Crystal & Symmetry & Functional & CIELAB lightness \\
\hline
AsMg$_2$Ni & P2$_1$/m & ML-r2SCAN & 73.1 \\
Co$_3$Mn$_3$Mo$_{26}$Sb & Im$\bar{3}$m & ML-r2SCAN & 82.9 \\
Co$_5$Fe$_6$Hf & Immm & ML-r2SCAN & 78.9 \\
Mg$_4$PtRhZn$_2$ & P$\bar{6}$m2 & ML-r2SCAN+rVV10 & 81.2 \\
Al$_3$Mn$_8$Pt & R$\bar{3}$ & ML-r2SCAN & 77.4 \\
Ru5Ag3 & Cmmm & ML-r2SCAN & 87.9 \\
Mo$_4$NbSr$_5$Ta$_2$W$_2$Zn$_2$ & Pma2 & ML-r2SCAN & 76.4 \\
V2Hf9 & C2/m & ML-r2SCAN & 77.2 \\
Ga$_2$MnV & P4/mmm & ML-r2SCAN & 76.9 \\
AuBa$_2$Pt & Fm$\bar{3}$m & ML-r2SCAN & 72.5 \\
BBi$_6$Ti$_{10}$ & P$\bar{3}$1m & ML-r2SCAN & 74.9 \\
YAu3Si & P4mm & ML-r2SCAN & 79.7 \\
Rh$_5$TcY$_6$ & Cmmm & ML-r2SCAN & 73.1 \\
CuGe$_3$HfIr$_2$Zr$_2$ & Amm2 & ML-r2SCAN & 75.5 \\
Al$_2$B$_3$GeNi$_3$ & I4$_1$/amd & ML-r2SCAN & 75.8 \\
Bi$_2$O$_6$Os & P4$_2$/mnm & ML-r2SCAN & 55.2 \\